Estimated by a model fitted to DFT

- orthorhombic ScSi(010)/orthorhombic Ag$_3$Sn(001) interface: surrogate r2SCAN+rVV10 work of separation 1.72 J/m2
- cubic TmIn$_3$(100)/cubic SrZrO$_3$(100) interface: surrogate r2SCAN+rVV10 (remark: this method failed a lab check: work of separation) work of separation 1.27 J/m2
- tetragonal WSi$_2$(110)/orthorhombic RuGa$_2$(001) interface: surrogate r2SCAN+rVV10 (remark: this method failed a lab check: work of separation) work of separation 4.49 J/m2
- P4/nmm NdSF(001) on F-43m GaSb(100): surrogate r2SCAN+rVV10 work of separation 0.43 J/m2
- orthorhombic Cu$_2$SnTe$_3$(010)/cubic MgCu$_2$(110) interface: surrogate r2SCAN+rVV10 work of separation 1.63 J/m2
- orthorhombic RuAl$_2$(101)/hexagonal AlN(10-10) interface: surrogate r2SCAN+rVV10 work of separation 2.19 J/m2
- R-3c Ni3C(10-14) on I4/mmm Ca4Bi2O(001): surrogate r2SCAN+rVV10 (remark: this method failed a lab check: work of separation) work of separation 1.91 J/m2
- R-3m TlSbTe2(01-12) on Fd-3m Ge(111): surrogate r2SCAN+rVV10 work of separation 1.07 J/m2